Estimates from a network trained on simulations for materials that may not exist.

KAl₂(FeO₄)₂(OH)·4H₂O (space group Pba2); ML-r2SCAN+rVV10; shear modulus G 41.3 GPa
Ti3Ni2Zn3 (space group P-62m); ML-r2SCAN; shear modulus G 56 GPa
C₆H₁₀N₈S₂ (space group C2/c); ML-r2SCAN+rVV10; shear modulus G 7.5 GPa
MnInSi (space group I4mm); ML-r2SCAN+rVV10; shear modulus G 64 GPa
Na₂Pu₂O₇ (space group I4₁md); ML-r2SCAN; shear modulus G 36.0 GPa
K2MnF4 (space group Pmmn); ML-r2SCAN+U; shear modulus G 18.4 GPa
Ba₃Ga₂SnSi (space group Imm2); ML-r2SCAN; shear modulus G 24.1 GPa
Y14MgIn12Sn (space group P4/mmm); ML-r2SCAN; shear modulus G 27.8 GPa